Rough figures, taken from calculations and perturbed at random.

Density functional theory with approximate DFT (r2SCAN) puts the ε(0/-) − Ev for a hafnium–zinc defect pair (Hf_Al–Zn_Al) in aluminium nitride (AlN) at about 5.24 eV.
For F on O's site next to F on O's site in alpha-quartz GeO2 (P3121), we find the approximate DFT (r2SCAN) ε(0/2-) − Ev to be 4.68 eV.
Note that the approximate DFT (r2SCAN) ε(5+/3+) − Ev for a carbon–zinc defect pair (C_O–Zn_Ga) in monoclinic gallia (remark: the host may rearrange around C_O–Zn_Ga(+5); C_O–Zn_Ga(+5) may not be converged) is 0.76 eV.
The approximate PBE0 prediction for the ε(2-/3-) − Ev of an aluminum–vacancy defect pair (Al_B–Va_B) in hexagonal boron nitride (remark: Al_B–v_B(-2) has rearranged away from the named sites; Al_B–v_B(-3) has rearranged away from the named sites; Al_B–v_B(-3) may not be converged) is about 5.64 eV.
In this work, the ε(0/2-) − Ev for a hydrogen–hydrogen defect pair (Hᵢ–Hᵢ) in θ-aluminium oxide (C2/m, monoclinic) at the approximate PBE0 level is 5.33 eV.
The value we adopt for the approximate PBE0 ε(3+/+) − Ev of a nitrogen–vacancy defect pair (N_O–Va_O) in ferroelectric orthorhombic hafnium dioxide (remark: a level of N_O–v_O may be missing) is 2.07 eV.
For C on N's site next to Mn on Ga's site in wurtzite GaN (P63mc), we find the approximate hybrid DFT (HSE06) ε(0/-) − Ev to be about 1.72 eV.
This section concerns Al on Zr's site next to Ta on Zr's site in monoclinic ZrO2 (P21/c), whose ε(0/-) − Ev in approximate DFT (r2SCAN) is about 3.84 eV.
The short answer is that the approximate DFT (r2SCAN) ε(0/-) − Ev for Hf on Si's site next to a vacancy of O in alpha-quartz SiO2 (P3221) is 5.56 eV.
For a germanium–germanium defect pair (Ge_Y–Ge_Y) in cubic yttrium(III) oxide (Ia3̄, cubic), the ε(2+/0) − Ev expected from approximate hybrid DFT (HSE06) is 3.22 eV.
Approximate hybrid DFT (HSE06) ε(-/2-) − Ev for a boron–gallium defect pair (B_C–Ga_Si) in 4H-carborundum: about 2.00 eV.
For a carbon–lithium defect pair (C_N–Li_Al) in aluminium nitride (AlN) (remark: C_N–Li_Al(+4) can rearrange into a lower defect; C_N–Li_Al(+4) may not be converged; C_N–Li_Al(+3) can rearrange into a lower defect; C_N–Li_Al can rearrange into a lower defect), the approximate hybrid DFT (HSE06) ε(4+/3+) − Ev is 0.94 eV.
Property: ε(0/-) − Ev; system: an yttrium–yttrium defect pair (Y_Al–Y_Al) in sapphire (aluminium oxide); approximate DFT (r2SCAN) value: 6.9 eV.
We report the approximate hybrid DFT (HSE06) ε(4+/3+) − Ev for a fluorine–nitrogen defect pair (F_O–Nᵢ) in monoclinic hafnium dioxide (P2₁/c, monoclinic) (remark: F_O–N_i can rearrange into a lower defect) as about 0.4 eV.
The short answer is that the approximate hybrid DFT (HSE06) ε(2+/+) − Ev for a fluorine–niobium defect pair (F_O–Nb_Zr) in baddeleyite (zirconium oxide) is 3.01 eV.
